# A fitted model's guesses for real and hypothetical materials

Formula & Space group & Functional & Formation energy [eV per atom] \\
\hline
Li10La6Au & C2/c & ML-r²SCAN & -0.08 \\